Estimated by a model fitted to DFT

With ML-estimated r²SCAN+rVV10, we obtain for V(110) on Sr-ended SrHfO3(010) (orthorhombic perovskite structure) (remark: this method failed a lab check: a work of adhesion's change between two substrates) a work of separation of 1.47 J/m2.
With ML-estimated r²SCAN+rVV10, we obtain for the Pm-3m BaMoO3(110)/C2/c YNbO4(010) interface (remark: this method failed a lab check: work of separation) a work of separation of 1.21 J/m2.
With ML-estimated r²SCAN+rVV10, we obtain for the Cmcm Pd3Te2(110)/P63/mmc SrAgP(0001) interface (remark: this method failed a lab check: work of separation) a work of separation of 1.78 J/m2.
With ML-estimated r²SCAN+rVV10, we obtain for P4/mmm FeNi(001) on Pbam Y4C5(100) a work of separation of 1.76 J/m2.
With ML-estimated r²SCAN+rVV10, we obtain for the I-42d CuGaS2(101)/P21/m HfSe3(001) interface a work of separation of 0.28 J/m2.
Calculations on P63/mmc NiSb(0001) on Im-3m Mo(110) with ML-estimated r²SCAN+rVV10 yield a work of separation of 4.11 J/m2.
Calculations on I4/m Nb5Se4(100) on Fm-3m CdF2(111) with ML-estimated r²SCAN+rVV10 (remark: this method failed a lab check: work of separation) yield a work of separation of 0.7 J/m2.
Calculations on the P63/mcm Y5Ge3(0001)/F-43m GaSb(111)B interface with ML-estimated r²SCAN+rVV10 (remark: this method failed a lab check: work of separation) yield a work of separation of 2.13 J/m2.
With ML-estimated r²SCAN+rVV10, we obtain for the I4/mmm Mn3Ga(001)/P42/mnm RuO2(100) interface a work of separation of 4.18 J/m2.
With ML-estimated r²SCAN+rVV10, we obtain for the P213 RhSi(110)/Fm-3m Ni(111) interface a work of separation of 3.86 J/m2.
With ML-estimated r²SCAN+rVV10, we obtain for the Im-3 IrAs3(100)/P63/mmc LaSeF(10-10) interface a work of separation of 0.51 J/m2.
With ML-estimated r²SCAN+rVV10, we obtain for the Fm-3m Rh(111)/P63/mmc Ti2AlC(0001) interface a work of separation of 6.05 J/m2.